Machine-learning estimates for known or invented materials (not calculations):

the a-Si0.7Al0.3O1.85/Si3Ge interface was studied in ML-r²SCAN with hybrid band edges (remark: a learned potential made the glass; this method failed a lab check), where its electron barrier equals 3.07 eV.

Within ML-r²SCAN with hybrid band edges, the a-Al0.6Ti0.4O1.7/InGaAs2 interface (remark: a learned potential made the glass; this method failed a lab check) is found to have an electron barrier of 2.08 eV.

the a-Hf0.6Ba0.4O1.6/4H-SiC interface was studied in ML-r²SCAN with hybrid band edges (remark: a learned potential made the glass; this method failed a lab check), where its electron barrier equals 0.47 eV.

Within ML-r²SCAN with hybrid band edges, amorphous Si0.8Be0.2O1.8 on Ge (remark: a learned potential made the glass; this method failed a lab check) is found to have an electron barrier of 4.49 eV.

amorphous Zr0.7Ga0.3O1.85 on 4H-SiC was studied in ML-r²SCAN with hybrid band edges (remark: a learned potential made the glass; this method failed a lab check), where its electron barrier equals 0.41 eV.

Within ML-r²SCAN with hybrid band edges, the a-P0.7Sc0.3O2.2/1L-WSe2 interface (remark: a learned potential made the glass; this method failed a lab check) is found to have an electron barrier of 2.07 eV.

the a-Al0.9Hf0.1O1.33N0.15/SiGe interface was studied in ML-r²SCAN with hybrid band edges (remark: a learned potential made the glass; this method failed a lab check), where its electron barrier equals 1.98 eV.

Within ML-r²SCAN with hybrid band edges, amorphous La0.8Ga0.2O1.09N0.27 on GaN (remark: a learned potential made the glass; this method failed a lab check) is found to have an electron barrier of 1.10 eV.

Within ML-r²SCAN with hybrid band edges, the a-Pr0.7Ga0.3O1.5/1L-MoS2 interface (remark: a learned potential made the glass; this method failed a lab check; 4f levels left out) is found to have an electron barrier of 3.20 eV.

the a-Nb0.9B0.1O2.4/GaN interface was studied in ML-r²SCAN with hybrid band edges (remark: a learned potential made the glass; this method failed a lab check), where its electron barrier equals 0.77 eV.

Within ML-r²SCAN with hybrid band edges, the a-Sc0.7Si0.3O1.65/1L-MoS2 interface (remark: a learned potential made the glass; this method failed a lab check) is found to have an electron barrier of 2.71 eV.

the a-Al0.7Y0.3O1.5/1L-WS2 interface was studied in ML-r²SCAN with hybrid band edges (remark: a learned potential made the glass; this method failed a lab check), where its electron barrier equals 2.33 eV.

Within ML-r²SCAN with hybrid band edges, the a-MgSiS3/InGaAs2 interface (remark: a learned potential made the glass; this method failed a lab check) is found to have an electron barrier of 2.77 eV.

the a-Ta2O5/InAlAs2 interface was studied in ML-r²SCAN with hybrid band edges (remark: a learned potential made the glass; this method failed a lab check), where its electron barrier equals 0.92 eV.

Within ML-r²SCAN with hybrid band edges, the a-Nb0.9Dy0.1O1.75N0.44/GaN interface (remark: a learned potential made the glass; this method failed a lab check; 4f levels left out) is found to have an electron barrier of 0.39 eV.

the a-Al0.5Ga0.5O1.09N0.27/GaN interface was studied in ML-r²SCAN with hybrid band edges (remark: a learned potential made the glass; this method failed a lab check), where its electron barrier equals 1.09 eV.

the a-TbO0.91N0.39/GaN interface was studied in ML-r²SCAN with hybrid band edges (remark: a learned potential made the glass; this method failed a lab check; 4f levels left out), where its electron barrier equals 0.71 eV.

the a-Sr0.7Zr0.3O1.3/GaN interface was studied in ML-r²SCAN with hybrid band edges (remark: a learned potential made the glass; this method failed a lab check), where its electron barrier equals 1.55 eV.

the a-Al0.9Ta0.1O1.37N0.15/4H-SiC interface was studied in ML-r²SCAN with hybrid band edges (remark: a learned potential made the glass; this method failed a lab check), where its electron barrier equals 0.94 eV.

the a-N2O3/InGaAs2 interface was studied in ML-r²SCAN with hybrid band edges (remark: a learned potential made the glass; this method failed a lab check), where its electron barrier equals 3.20 eV.

the a-P0.8Al0.2O2.3/GaN interface was studied in ML-r²SCAN with hybrid band edges (remark: a learned potential made the glass; this method failed a lab check), where its electron barrier equals 4.78 eV.

amorphous Tm0.9Zn0.1O1.45 on monolayer WS2 was studied in ML-r²SCAN with hybrid band edges (remark: a learned potential made the glass; this method failed a lab check; 4f levels left out), where its electron barrier equals 2.71 eV.

the a-Si0.7P0.3O1.85/InAlAs2 interface was studied in ML-r²SCAN with hybrid band edges (remark: a learned potential made the glass; this method failed a lab check), where its electron barrier equals 3.50 eV.

the a-Si0.8La0.2O1.9/GaN interface was studied in ML-r²SCAN with hybrid band edges (remark: a learned potential made the glass; this method failed a lab check), where its electron barrier equals 3.59 eV.